Learned estimates of DFT results for possibly hypothetical materials

At the ML-r²SCAN with HSE06's shift level, amorphous Te51Si18Ge18Bi13 oxide (remark: a learned potential made the glass; this method failed a lab check) shows a predicted Tauc gap of 3.84 eV.